Crystal & Symmetry & Theory & Shear elastic modulus [GPa] \\
\hline
BaPb$_2$IF$_5$ & P4/nmm & ML-r²SCAN & 16 \\
CaMn$_2$O$_8$ & Fddd & ML-r2SCAN+U & 25 \\